Estimated by a model fitted to DFT

At the surrogate r2SCAN+rVV10 level, a film of NbB(010) on Ni2Si(100) shows an ideal work of separation of 5.2 J/m^2.
At the surrogate r2SCAN+rVV10 level, a film of CoAl(100) on K2SnCl6(100) (remark: this method failed a lab check: work of separation) shows an ideal work of separation of 0.6 J/m^2.
According to surrogate r2SCAN+rVV10, a film of SrSi6N8(100) on Si2N2O(010) has an ideal work of separation of 5.1 J/m^2.
According to surrogate r2SCAN+rVV10, Pm-3m RbCaF3(100) on P-3m1 SnS2(0001) has an ideal work of separation of 0.3 J/m^2.
At the surrogate r2SCAN+rVV10 level, a film of Sc3InN(100) on Ag(100) shows an ideal work of separation of 2.1 J/m^2.
According to surrogate r2SCAN+rVV10, a film of MgCu2(100) on ferroelectric orthorhombic HfO2(110) (remark: this method failed a lab check: work of separation) has an ideal work of separation of 2.1 J/m^2.
According to surrogate r2SCAN+rVV10, a film of Pd2Si(10-10) on NaScO2(0001) (remark: this method failed a lab check: work of separation) has an ideal work of separation of 0.8 J/m^2.
According to surrogate r2SCAN+rVV10, a film of Th(110) on Ca3BiN(110) (remark: this method failed a lab check: work of separation) has an ideal work of separation of 1.1 J/m^2.
At the surrogate r2SCAN+rVV10 level, Ce(111) on CdF2(111) (fluorite structure) (remark: this method failed a lab check: a work of adhesion's change between two substrates) shows an ideal work of separation of 2.8 J/m^2.
At the surrogate r2SCAN+rVV10 level, the interface between Co(0001) and V2O5(001) (remark: this method failed a lab check: a work of adhesion's change between two substrates) shows an ideal work of separation of 1.3 J/m^2.
At the surrogate r2SCAN+rVV10 level, Fm-3m Ca(110) on I4/mmm TiH2(112) shows an ideal work of separation of 1.3 J/m^2.
At the surrogate r2SCAN+rVV10 level, a film of PtGe2(101) on CaTe(100) (remark: this method failed a lab check: work of separation) shows an ideal work of separation of 1 J/m^2.